# Neural-network predictions for real and hypothetical materials (not first-principles results)

Q: What does ML-r²SCAN+rVV10 give for Pnnm RuP2(001) on I-42d CuAlSe2(103) (remark: this method failed a lab check)?
A: The work of interfacial separation is 1.46 J/m^2.

Task: estimate the ML-r²SCAN with HSE06's shift result for amorphous silicon aluminum oxynitride (Al/(Si+Al) = 0.3, N/(N+O) = 0.39) (remark: a learned potential made the glass; this method failed a lab check).
Answer: estimated Tauc bandgap Eg 5.39 eV

Task: estimate the ML-r2SCAN result for ordered CdSe₀.₈S₀.₂ [R3m, rhombohedral].
Answer: average linear thermal expansion coefficient at room temperature 4.3 ppm/K

Task: estimate the ML-r2SCAN result for the (011̄2) surface of Pt₂IrSe₄ [R3̄m, rhombohedral].
Answer: H₂O adsorption energy (r2SCAN) -0.59 eV

Q: What does ML-r²SCAN+rVV10 with HSE06 band edges give for La on Ba's site in Ba3P2Se8 [P21/c] (remark: further charges may be stable)?
A: The ε(+1/0) − Ev is 1.74 eV.

Q: What does ML-r²SCAN+rVV10 with HSE06 band edges give for Li₂Se(111)/ZnP₂(001), coincidence cell 2?
A: The valence band lineup (Li₂Se measured from ZnP₂) is -0.83 eV.

Q: What does ML-HSE06 give for Se on Cl's site in Lu2I5Cl [C2] (remark: further charges may be stable)?
A: The ε(0/−1) − Ev is 1.23 eV.

Task: estimate the ML-r²SCAN+rVV10 result for the (111) surface of Si4ZnGa2Sn [P4/mmm].
Answer: specific surface energy 0.82 J/m^2

Task: estimate the ML-r²SCAN+rVV10 with HSE06 band edges result for InGaO₃(112̄0)/TiO₂(112) [I4₁/amd].
Answer: valence band lineup (InGaO₃ measured from TiO₂) 0.03 eV

Q: What does ML-vdW-DF-cx give for the (001) surface of Cu₅Si₂S₇ [C2, monoclinic]?
A: The work function φ is 5.71 eV.

Task: estimate the ML-r2SCAN result for the (0001) surface of NaTa3W2O14 [R32].
Answer: specific surface energy 0.58 J/m^2

Task: estimate the ML-r2SCAN result for Ag3VCo4 [P4/mmm].
Answer: modulus of rigidity (G) 49.1 GPa

Task: estimate the ML-r2SCAN result for MoRhPt₂ [I4̄m2, tetragonal].
Answer: estimated energy band gap 0.00 eV

Q: What does ML-r2SCAN give for the (213̄0) surface of PrB₂ [P6/mmm, hexagonal]?
A: The work function φ is 2.44 eV.

Task: estimate the ML-r²SCAN with HSE06 band edges result for TiAl₂ on a Si(100) substrate (remark: this method failed a lab check).
Answer: n-type SBH 0.26 eV

Task: estimate the ML-r²SCAN+rVV10 result for a-Si₀.₆₄Ge₀.₂₈B₀.₀₈O₁.₉₆ (remark: a learned potential made the glass).
Answer: gravimetric density 2.61 g/cm^3

Q: What does ML-r2SCAN give for Cu₈Ir₂Pd₁₆Pt [I4/mmm, tetragonal]?
A: The ΔHf is -0.03 eV per atom.

Q: What does ML-r²SCAN+rVV10 give for a neutral S vacancy defect in Pb₂CdS₃ [P2₁/m, monoclinic] (S-rich chemical potentials)?
A: The defect formation enthalpy ΔHf is 2.35 eV.

Task: estimate the ML-r2SCAN result for the (010) surface of Ti2Mn2BeGe2 [Cm].
Answer: work function φ 4.29 eV

Q: What does ML-r2SCAN give for Sr₆Ni₅O₁₅ [C2, monoclinic]?
A: The modulus of rigidity (G) is 56 GPa.

Task: estimate the ML-r2SCAN result for NiIr₆In [Fm3̄m, cubic].
Answer: estimated energy band gap 0.00 eV

Q: What does ML-r2SCAN give for InSeI₃ [P3̄1m, trigonal]?
A: The electronic dielectric permittivity εel (r2SCAN meta-GGA) is 5.42.

Q: What does ML-r2SCAN give for Mg₂In₂Se₂Te₃ [P1, triclinic]?
A: The modulus of rigidity (G) is 13.6 GPa.

Q: What does ML-r2SCAN give for Mn₅Pd₄Au₄Sn [Pmmn, orthorhombic]?
A: The modulus of rigidity (G) is 39.5 GPa.

Q: What does ML-r²SCAN+rVV10 with HSE06 band edges give for TiAl(101) on LaScO3(010) (orthorhombic perovskite structure)?
A: The n-type SBH is 2.10 eV.

Task: estimate the ML model of the study of a defect (r²SCAN, against HSE06's band edges) result for an interstitial Ga atom in Sr₂AlTaO₆ [Fm3̄m, cubic] (remark: further charges may be stable).
Answer: defect formation enthalpy at mid-gap EF under the growth conditions most favourable to the defect 4.20 eV

Q: What does an ML model of a dielectric-dependent hybrid+SOC give for NaTaO3/PbZr0.75Sn0.25O3 on SrTiO3(001) (remark: this method failed a lab check)?
A: The valence band lineup (NaTaO₃ measured from PbZr₀.₇₅Sn₀.₂₅O₃) is -1.08 eV.

Task: estimate the ML-r2SCAN result for a-Si₀.₆₁Al₀.₂₃K₀.₁₆O₁.₆₄₅ (remark: a learned potential made the glass).
Answer: zero-frequency dielectric constant 5.24

Q: What does ML-r²SCAN with HSE06 band edges give for Si on Ga's site in Ga4SiC4 [P63mc] (in the growth that favours it most) (remark: further charges may be stable)?
A: The formation energy with the Fermi level at midgap is -0.20 eV.

Q: What does ML-r2SCAN give for a neutral O vacancy defect in Ba₂YTcO₆ [P321, trigonal] (O-rich chemical potentials)?
A: The defect formation enthalpy ΔHf is 4.11 eV.

Q: What does ML-r²SCAN, quasi-harmonic to first order give for HfZr₂Si₃ [P4̄, tetragonal]?
A: The mean linear thermal expansion coefficient at room temperature from r2SCAN is 7.6 ppm/K.

Task: estimate the ML-GW (G0W0 from r²SCAN) result for Y₂CuHfO₆ [P2₁/m, monoclinic].
Answer: estimated energy band gap 2.29 eV